Machine-learning estimates, not calculations

Compound & Functional & Interfacial work of separation [J m-2] \\
\hline
rhombohedral Y$_2$C(0001) covered by hexagonal Ru$_7$B$_3$(0001) & estimated r2SCAN+rVV10 & 3.95 \\
Pm-3m YMg(100) on Pm-3m LaZn(110) & estimated r2SCAN+rVV10 & 1.86 \\